Surrogate-model predictions

ML-predicted HSE06 predicts that the first-neighbour pair formed by the Cr_i defect and Cu at an interstitial site in diamond cubic Si in Fd-3m (remark: shallow levels aren't counted) has a +2/+1 thermodynamic level below the CBM of 0.79 eV.
ML-HSE06 gives the Li_Ga-Lu_Ga complex in β-Ga2O3 (remark: shallow levels aren't counted) a CBM-referenced depth of ε(0/-1) of 2.65 eV.
ML-predicted HSE06 gives As replacing a Si atom paired with a Na_Si substitution in alpha-quartz SiO2 in P3221 (remark: shallow levels aren't counted) a charge transition level (-2/-4) below the conduction band minimum of 1.04 eV.